Estimated by a model fitted to DFT

Within estimated hybrid DFT (HSE06), the complex formed by Si-site Ba and antisite O on the N sublattice in sinoite (disilicon dinitride oxide) is found to have a binding energy (positive if they attract) (Ba_Si(+1) + O_N(+1) → Ba_Si–O_N(+2)) of 1.21 eV.
The complex formed by Si-site C and Si-site Sr in quartz (silicon dioxide) (P3_221) was studied in surrogate hybrid DFT (HSE06), where its binding energy (positive if they attract) (C_Si(0) + Sr_Si(-1) → C_Si–Sr_Si(-1)) equals 1.73 eV.
Within ML-predicted hybrid DFT (HSE06), the complex formed by Mg-site Al and Mg-site Cu in rock salt magnesia is found to have a binding energy (positive if they attract) (Fermi level at the conduction band's bottom) of 0.52 eV.
The complex formed by Al-site Sr and a N vacancy in wurtzite aluminium nitride (P6_3mc) was studied in ML-estimated hybrid DFT (HSE06), where its binding energy (positive if they attract) (Fermi level at the valence band's top) equals 1.98 eV.
Within ML-predicted DFT (r2SCAN), diffusion of Sn-site Cd via Sn vacancies in stannic oxide (SnO2) (P4_2/mnm) (rutile, charge state -6) is found to have a migration barrier of 2.18 eV.
Within estimated hybrid DFT (HSE06), the complex formed by Al-site Fe and Al-site Zn in α-aluminium oxide is found to have a binding energy (positive if they attract) (between neutral defects) of 0.78 eV.
Within surrogate hybrid DFT (HSE06), the complex formed by Zr-site Al and Zr-site Sn in zirconium orthosilicate (ZrSiO4) (I4_1/amd) is found to have a binding energy (positive if they attract) (between neutral defects) of 0.09 eV.
The complex formed by N-site Te and Ga-site Zn in hexagonal gallium(III) nitride was studied in estimated hybrid DFT (HSE06), where its binding energy (positive if they attract) (Te_N(+1) + Zn_Ga(0) → Te_N–Zn_Ga(+1)) equals 1.5 eV.
Interstitial Cr next to interstitial Mn in monoclinic HfO2 (P21/c) was studied in surrogate hybrid DFT (HSE06) (remark: shallow levels aren't counted), where its transition level above valence band (+4/+3) equals 2.06 eV.
Within ML-hybrid DFT (HSE06), the complex formed by Hf-site Ga and an interstitial Cu atom in ordered Hf0.5Zr0.5O2 (Pc) (ordered mixed crystal) is found to have a binding energy (positive if they attract) (between neutral defects) of 4.85 eV.
Within surrogate hybrid DFT (HSE06), the complex formed by Ga-site La and In-site P in indium gallium zinc oxide (InGaZnO4) (P2/m) (ordered mixed crystal) is found to have a binding energy (positive if they attract) (Fermi level at the valence band's top) of 0.08 eV.
Within surrogate hybrid DFT (HSE06), the complex formed by Sn-site Be and O-site C in alpha-stannous oxide (P4/nmm) (remark: shallow levels aren't counted) is found to have a transition level above valence band (+3/+2) of 0.46 eV.
Within ML-predicted DFT (r2SCAN), diffusion of Si-site Sr via Si vacancies in carborundum (SiC) (P6_3mc) (4H, charge state 0) is found to have a migration barrier of 4.71 eV.
K on In's site next to interstitial N in bixbyite In2O3 (Ia-3) was studied in estimated hybrid DFT (HSE06), where its binding energy (positive if they attract) (between neutral defects) equals 3.69 eV.
The complex formed by N-site C and Si-site Sn in beta-trisilicon tetranitride was studied in ML-estimated hybrid DFT (HSE06) (remark: shallow levels aren't counted), where its transition level above valence band (+1/0) equals 1.29 eV.
Ag migration by the interstitial mechanism in Si (Fd-3m) (diamond-cubic, charge 0) was studied in surrogate hybrid DFT (HSE06), where its migration barrier equals 0.42 eV.
Within ML-hybrid DFT (HSE06), the complex formed by O-site F and Zr-site Li in m-zirconium oxide (remark: shallow levels aren't counted) is found to have a transition level above valence band (+2/+1) of 0.44 eV.
The complex formed by Ga-site B and Ga-site C in cubic gallium(III) antimonide was studied in ML-hybrid DFT (HSE06), where its binding energy (positive if they attract) (B_Ga(0) + C_Ga(-1) → B_Ga–C_Ga(-1)) equals 0.02 eV.
Within surrogate hybrid DFT (HSE06), Nb on Zn's site next to interstitial Li in wurtzite ZnO (P63mc) (remark: shallow levels aren't counted) is found to have a transition level above valence band (+3/+2) of 1.54 eV.
Within ML-predicted hybrid DFT (HSE06), the complex formed by Al on a lattice site and Co on a lattice site in diamond-cubic germanium is found to have a binding energy (positive if they attract) (Al_Ge(-1) + Co_Ge(0) + h⁺ → Al_Ge–Co_Ge(0)) of 0.25 eV.
The complex formed by La-site As and La-site Li in hexagonal lanthanum(III) oxide (P-3m1) was studied in surrogate hybrid DFT (HSE06), where its binding energy (positive if they attract) (As_La(-4) + Li_La(-2) → As_La–Li_La(-6)) equals -0.58 eV.
Cl on O's site next to Y on Ti's site in anatase TiO2 (I41/amd) was studied in ML-estimated hybrid DFT (HSE06) (remark: shallow levels aren't counted), where its transition level above valence band (+2/0) equals 1.22 eV.
Within ML-predicted hybrid DFT (HSE06), Mn diffusing interstitially in gallia (Ga2O3) (C2/m) (β-phase, charge state +1) is found to have a migration barrier of 0.32 eV.
Diffusion of Si-site Re via Si vacancies in titanium disilicide (TiSi2) (Fddd) (C54) was studied in ML-estimated DFT (r2SCAN), where its migration barrier equals 2.13 eV.
Within ML-predicted hybrid DFT (HSE06), Se migration by the vacancy mechanism in CdTe (F-43m) (zinc-blende, on Te's site, paired with a vacancy of Te, charge -2) is found to have a migration barrier of 1.91 eV.
Within ML-predicted hybrid DFT (HSE06), C on Sr's site next to Nb on Sr's site in tetragonal SrTiO3 (I4/mcm) is found to have a binding energy (positive if they attract) (C_Sr(+2) + Nb_Sr(+3) → C_Sr–Nb_Sr(+5)) of 0.45 eV.
Hf on Al's site next to interstitial vanadium (V, which isn't a vacancy) in zinc-blende AlAs (F-43m) was studied in ML-estimated hybrid DFT (HSE06) (remark: shallow levels aren't counted), where its transition level above valence band (+2/+1) equals 1.22 eV.
S diffusing interstitially in scandium(III) oxide (Sc2O3) (Ia-3) (bixbyite, charge state +2) was studied in surrogate DFT (r2SCAN), where its migration barrier equals 1.68 eV.
Diffusion of Si-site Al via Si vacancies in nickel disilicide (NiSi2) (Fm-3m) (fluorite-type) was studied in ML-predicted DFT (r2SCAN), where its migration barrier equals 1.68 eV.
The complex formed by N-site Br and B-site C in h-boron nitride was studied in ML-predicted hybrid DFT (HSE06) (remark: shallow levels aren't counted), where its transition level above valence band (+2/+1) equals 1.35 eV.
Within estimated hybrid DFT (HSE06), the complex formed by Mo-site In and a Mo vacancy in 2H-molybdenum(IV) sulfide (P6_3/mmc) is found to have a binding energy (positive if they attract) (Fermi level at the valence band's top) of 1.02 eV.